Estimated by a model fitted to DFT

1. I4/mcm Hf2Si(211) on P63/mmc Sm(0001): ML-estimated r²SCAN+rVV10 interface separation energy 2.59 J/m2
2. Fm-3m Co(111) on P212121 As2O5(110): ML-estimated r²SCAN+rVV10 (remark: this method failed a lab check: work of separation) interface separation energy 1.76 J/m2
3. CuAu(101) coating on Ca-terminated orthorhombic perovskite-type CaSnO3(010): ML-estimated r²SCAN+rVV10 (remark: this method failed a lab check: a work of adhesion's change between two substrates) work of interfacial separation per unit area 0.93 J/m2
4. Rh(111)/Mo3Al2C(100): ML-estimated r²SCAN+rVV10 interface separation energy 4.87 J/m2